a-Ca$_{0.7}$Be$_{0.3}$O/InGaP$_{2}$ interface; ML-r²SCAN with hybrid band edges (remark: a learned potential made the glass; this method failed a lab check); conduction band offset (CBO, Ca$_{0.7}$Be$_{0.3}$O$_{1}$ minus InGaP$_{2}$) 1.72 eV
YThSb$_{2}$ (space group I4$_{1}$/amd, tetragonal); ML-r²SCAN; K$_{0}$ 74 GPa
FeNi$_{3}$Ge$_{9}$Pt$_{3}$ (space group Pbam, orthorhombic); ML-r²SCAN; intrinsic resistivity at 300 K 34.0 μΩ cm
Mg$_{2}$HgZn$_{2}$Se$_{5}$ (100) surface (space group Cmc2$_{1}$, orthorhombic); ML-r²SCAN+rVV10; valence band maximum below the vacuum level 6.23 eV
Gd$_{7}$AmMg$_{4}$Se$_{16}$ (space group P$\bar{1}$, triclinic); ML-HSE06; estimated energy gap 1.47 eV
amorphous Si83Al14Na3 oxide; ML-r²SCAN+rVV10 (remark: a learned potential made the glass); Young's modulus (Y) 70 GPa
CuNiSnS$_{4}$ (110) surface (space group Imma, orthorhombic); ML-RPBE; H adsorption energy (RPBE) -0.55 eV
ScPd5Ga2 (space group I4/mmm); ML-r²SCAN; K$_{0}$ 161 GPa
Gd$_{2}$FeP$_{4}$Ge$_{2}$ (space group I4/mmm, tetragonal); ML-r²SCAN; shear modulus 52 GPa
Ba$_{2}$Ca(VO)$_{2}$(PO$_{4}$)$_{4}$ (space group Pc, monoclinic); ML-r²SCAN; CBM effective mass 12.4 m₀
TiSnWO7 (space group P-1); ML-r²SCAN (remark: without LO-TO splitting); highest-frequency Γ mode without LO–TO splitting 920 cm^-1
PrYZr2 (space group Pmmn), (001) surface; an ML model of the study of adsorption in HSE06 (starting from r²SCAN's structures); E$_{ads}$(H) from HSE06 -0.95 eV